Estimated by a model fitted to DFT

| Crystal | Method | Remark | Result |
|---|---|---|---|
| BaSiF₆ (112̄0) with a TaC (100) overlayer | surrogate r2SCAN+rVV10 | this method failed a lab check: work of separation | work of interfacial separation 0.53 J m-2 |
| Ta₄N₅ (100) with an Ag (100) overlayer | surrogate r2SCAN+rVV10 | - | work of interfacial separation 1.71 J m-2 |
| ScAl₃ (110) with a PrB₆ (111) overlayer | surrogate r2SCAN+rVV10 | - | work of interfacial separation 1.85 J m-2 |
| Cu (111) deposited on Ta-terminated Ta₂AlC (0001) | surrogate r2SCAN+rVV10 | this method has passed no lab check, and failed one on pairs that react | work of separation (WoS) 4.36 J m-2 |
| AlInN₂ (010) [wurtzite (10-10)] with a RuO₂ (101) overlayer | surrogate r2SCAN+rVV10 | this method failed a lab check: work of separation | work of interfacial separation 1.24 J m-2 |
| R-3m PtCoO2(01-12) on Fm-3m NiSi2(111) | surrogate r2SCAN+rVV10 | - | work of interfacial separation 2.22 J m-2 |
| TiSi₂ (010) [Cmcm] with a Ni₃Se₂ (011̄2) overlayer | surrogate r2SCAN+rVV10 | - | work of interfacial separation 2.16 J m-2 |
| LiOH (001) with a La₂O₂S (0001) overlayer | surrogate r2SCAN+rVV10 | - | work of interfacial separation 0.72 J m-2 |
| TeO₂ (110) with a SrWO₄ (112) overlayer | surrogate r2SCAN+rVV10 | - | work of interfacial separation 0.63 J m-2 |
| Ni₃S₂ (101̄1) with a Cu₃Sn (001) overlayer | surrogate r2SCAN+rVV10 | - | work of interfacial separation 1.24 J m-2 |
| F-43m CdSe(110) on Fd-3m Si(110) | surrogate r2SCAN+rVV10 | - | work of interfacial separation 1.32 J m-2 |
| Fd-3m TiW(110) [bcc (110)] on Fm-3m RbCl(100) | surrogate r2SCAN+rVV10 | this method failed a lab check: work of separation | work of interfacial separation 0.41 J m-2 |
| P-4m2 HgCdTe2(100) [zincblende (110)] on Fd-3m MgAl2O4(110) | surrogate r2SCAN+rVV10 | - | work of interfacial separation 0.51 J m-2 |
| Si (111) with a ZrTe₅ (010) overlayer | surrogate r2SCAN+rVV10 | this method failed a lab check: work of separation | work of interfacial separation 0.9 J m-2 |
| P63mc AlN(0001)A on I-42d CuAlSe2(101) | surrogate r2SCAN+rVV10 | - | work of interfacial separation 1.3 J m-2 |
| CdP₂ (110) with a TmTl (110) overlayer | surrogate r2SCAN+rVV10 | this method failed a lab check: work of separation | work of interfacial separation 1.55 J m-2 |
| Ta₂AlC (0001) with a Ti₅Se₄ (110) overlayer | surrogate r2SCAN+rVV10 | - | work of interfacial separation 2.43 J m-2 |
| LuS (100) with an Ir (100) overlayer | surrogate r2SCAN+rVV10 | - | work of interfacial separation 4 J m-2 |
| Ca₄As₂O (101) with a BaPd (010) overlayer | surrogate r2SCAN+rVV10 | this method failed a lab check: work of separation | work of interfacial separation 0.83 J m-2 |
| Pd₂B (010) with an YH₂ (111) overlayer | surrogate r2SCAN+rVV10 | - | work of interfacial separation 2.27 J m-2 |
| Pt (110) with a Hf₅Te₄ (110) overlayer | surrogate r2SCAN+rVV10 | - | work of interfacial separation 3.21 J m-2 |
| SnSe (010) [Cmcm] with a Be (101̄0) overlayer | surrogate r2SCAN+rVV10 | this method failed a lab check: work of separation | work of interfacial separation 0.9 J m-2 |
| monoclinic MoTe₂ (001) with a Cu (110) overlayer | surrogate r2SCAN+rVV10 | - | work of interfacial separation 1.26 J m-2 |
| I4/mcm Zr2Ni(101) on R-3m Y2C(0001) | surrogate r2SCAN+rVV10 | - | work of interfacial separation 2.31 J m-2 |
| C2/m AlWO4(20-1) on Ima2 Sr2In2O5(100) | surrogate r2SCAN+rVV10 | - | work of interfacial separation 1.51 J m-2 |
| TiPtSn (100) with a Be (0001) overlayer | surrogate r2SCAN+rVV10 | this method failed a lab check: work of separation | work of interfacial separation 2.47 J m-2 |
| Pnnm NiSb2(010) on Fm-3m ThO2(111) | surrogate r2SCAN+rVV10 | this method failed a lab check: work of separation | work of interfacial separation 0.47 J m-2 |
| R-3m GaGeTe(0001) on P-3m1 SrZn2P2(0001) | surrogate r2SCAN+rVV10 | - | work of interfacial separation 0.5 J m-2 |
| CuZn (110) deposited on LaGaO₃ (120) | surrogate r2SCAN+rVV10 | this method failed a lab check: a work of adhesion's change between two substrates | work of separation (WoS) 1.15 J m-2 |
| Fm-3m NiSi2(110) on Pm-3m NbIr3(100) | surrogate r2SCAN+rVV10 | - | work of interfacial separation 4.56 J m-2 |
| BaGeF₆ (011̄2) with a LiNbO₂ (0001) overlayer | surrogate r2SCAN+rVV10 | - | work of interfacial separation 0.72 J m-2 |
| RbCl (110) with a NbC (100) overlayer | surrogate r2SCAN+rVV10 | this method failed a lab check: work of separation | work of interfacial separation 0.41 J m-2 |